Surrogate-model predictions

crystal & functional & remark & interfacial work of separation [J m-2] \\
\hline
I4/mcm Ir3Si(101) on Pm-3m MgPd(110) & ML-r2SCAN+rVV10 & - & 3.56 \\
Ta(110)/C-terminated W₂C(110) stack & ML-r2SCAN+rVV10 & this method has passed no lab check, and failed one on pairs that react & 4.69 \\
C15 PrMg₂(111)/orthorhombic Zn₂SnO₄(101) [spinel (111)] junction & ML-r2SCAN+rVV10 & this method failed a lab check: work of separation & 2.91 \\
ε-Cu₁₅Si₄(110)/cubic ScAuSn(110) junction & ML-r2SCAN+rVV10 & this method failed a lab check: work of separation & 2.87 \\
fcc Au(100)/tetragonal CuAl₂(101) junction & ML-r2SCAN+rVV10 & - & 2.91 \\
Al(001)/Ta₂C(01−11) stack & ML-r2SCAN+rVV10 & this method has passed no lab check, and failed one on pairs that react & 3.08 \\
SiC(111)B [F-43m]/orthorhombic AlGaN₂(110) [wurtzite (10-10)] junction & ML-r2SCAN+rVV10 & - & 3.11 \\
fcc Pt(110)/cubic KTaO₃(110) junction & ML-r2SCAN+rVV10 & this method failed a lab check: work of separation & 1.52 \\